One useful number: Zn0.8874Hg0.0986Te0.755Sb0.259 has an ML-estimated refractive index of 3.13.